Estimates for ideal, clean interfaces

Pm-3m Pd3Sn(111) on P63/mmc Zr3Al3C5(0001) by ML-r2SCAN+rVV10 => work of separation 3.07 J/m²